Estimates, from a fitted model

Columns: ML-estimated elastic constant C44 [gigapascals]; ML-estimated energy of formation [eV per atom]; ML-estimated average atomic volume [Å³ per atom]; ML-estimated bulk modulus B [GPa]; ML-estimated thermal conductivity [W/(m K)]
Mg0.2Zn0.8Se = 26, -0.99, 23.4, 61, 4.39
WNbV = 59, -0.04, 15.99, 238, 50.0
Cu2.24Al0.76O4 = 56, -1.41, 10.24, 134, 7.7
K2I6Se (Fm-3m) = 7.9, -0.69, 39.8, 14.4, 0.501
CaFe2 (P6_3/mmc) = 35, 0.06, 17.22, 77, 14.7
RhMn2 = 110, -0.27, 13.82, 132, 24.9
Ti3FePt3 = 71, -0.79, 15.02, 221, 5.0
Ni0.5Ir0.5 = 190, 0.02, 12.57, 275, 79
HoPdCd = 38, -0.71, 21.2, 87, 19.5
InIr3 = 90, -0.06, 15.42, 253, 13.1
Cu0.69Ag0.31 = 60, 0.03, 13.47, 128, 279
Ni3O = 78, -0.45, 10.09, 184, 24.2
Rh0.7Ir0.3 = 210, 0.00, 13.86, 295, 143
La0.8Sm0.2Se (Fm-3m) = 16, -2.22, 27.3, 72, 16.6
KAgSO4 = 11, -1.59, 14.64, 41.7, 1.06
RbBaPdF7 = 15, -2.67, 16.39, 31.4, 0.97
Zr0.95Cr0.05 = 30, -0.04, 22.8, 92, 12.5
IrY2 = 23, -0.66, 24.6, 79, 4.88
H2SrSe2O8 = 20, -1.40, 13.06, 38.7, 1.37
Ag0.91Au0.09 = 48, -0.01, 17.01, 110, 296
CdF3Na = 18, -2.62, 13.73, 57, 2.27
ErAgO2 = 11, -2.52, 15.92, 122, 5.8
S2PdSn = 26, -0.50, 20.7, 65, 2.83
Ta0.69Mn2.31 = 110, -0.12, 13.12, 161, 11.3
Al0.3B0.7 = 39, -0.10, 8.68, 172, 179
Mn3Fe = 120, -0.05, 12.17, 118, 12.8
Ba0.3K0.7SbO3 = 64, -2.06, 14.35, 119, 3.12
YGe3 (I4/mmm) = 46, -0.52, 19.81, 78, 20.1
Sr(BrO3)2 = 17, -0.82, 16.37, 31.9, 1.63
Rb4Cu2AgBiCl12 = 9, -1.43, 27.7, 24.3, 0.446
Ca3P2H3F13 = 13, -3.00, 12.70, 35.6, 1.66
Co0.98Te0.02 = 90, 0.00, 11.34, 184, 90